HfK$_{2}$Sc$_{2}$Se$_{6}$ (P1) | ML-r2SCAN+rVV10 | effective mass of electrons: 0.90 mₑ
Ag(111) (Fm$\bar{3}$m) contact on Cu$_{2}$CdSnTe$_{4}$(103) (I$\bar{4}$2m) | ML-r2SCAN+rVV10 with HSE06 band edges (remark: this method failed a lab check) | E$_{c}$ − E$_{F}$ at the interface: 0.24 eV
amorphous As28Si18Sb10Se44 | ML-r2SCAN+D3 (remark: a learned potential made the glass) | energy of formation per atom: -0.16 eV/atom
Nb(110) on C-ended W2C(110) (ζ-Fe2N structure) | ML-r2SCAN+rVV10 (remark: this method failed a lab check) | separation work: 4.44 J m-2
AgLaSrTe$_{3}$ (011) (Cmcm), from the bulk band edges | ML-r2SCAN+rVV10 | ionization energy: 5.49 eV
Bi$_{2}$Ti$_{4}$O$_{11}$(201) (C2/c)/Ge(110) (Fd$\bar{3}$m) interface | ML-r2SCAN+rVV10 with HSE06 band edges | valence band offset ΔE$_{v}$ (positive if lower in the substrate): -3.13 eV
P2Te2Se (R-3m) | ML-DFT (r2SCAN) | high-frequency dielectric constant ε$_{∞}$ (r2SCAN): 31.7
amorphous B2Hf2O7 on Ge7Sn | ML-r2SCAN with hybrid band edges (remark: a learned potential made the glass; this method failed a lab check) | electron barrier height: 3.63 eV
Cd$_{2}$Ir$_{2}$O$_{10}$PdTi (Pm) | ML-DFT (r2SCAN) (remark: without LO-TO splitting) | highest phonon wavenumber at q = 0 (without LO–TO splitting): 732 cm⁻¹
C8H6Cd2I4N4 (P21/c), (10-2) surface | ML-r2SCAN+rVV10 | γ$_{surf}$: 0.17 J m-2
IrO$_{14}$PRa$_{3}$W$_{3}$ (C2/c) | ML-r2SCAN+U | effective mass of holes: 6.9 mₑ
V(110)/1L ZrSe$_{2}$ junction | ML-r2SCAN+rVV10 | unrelaxed work of adhesion: 2.51 J m-2
Ca$_{2}$Ir$_{2}$K$_{3}$LiO$_{8}$ (Pca2$_{1}$), temperature: 300 | ML-r2SCAN+rVV10 | directionally averaged lattice thermal conductivity κ$_{l}$ at 300 K for a monoisotopic composition (Peierls–Boltzmann equation, r2SCAN): 1.99 W m⁻¹ K⁻¹
Ir$_{2}$Pd$_{4}$Sc$_{7}$Y (P6$_{3}$mc) | ML-DFT (r2SCAN) | room-temperature resistivity: 57 uOhm cm
amorphous Zn69Si21As10 oxide | ML-DFT (r2SCAN) (remark: a learned potential made the glass) | static relative permittivity: 10.0
ordered In$_{0.25}$Al$_{0.75}$P (P$\bar{1}$) | ML-HSE06 with spin-orbit coupling where it matters, averaged at 300 K, over all directions | direction-averaged hole mass from HSE06: 0.71 mₑ